Estimated by a model fitted to DFT

monoclinic HfO2 (space group P21/c), single Ca atom replacing Hf adjacent to the Mn interstitial by ML-predicted HSE06 → energy lowering upon pairing, Ca_Hf(-2) + Mn_i(+1) → Ca_Hf–Mn_i(-1) 0.95 eV
α-Al2O3 (space group R-3c), Be on Al's site next to interstitial F by estimated HSE06 → binding energy of the 0 complex 1.38 eV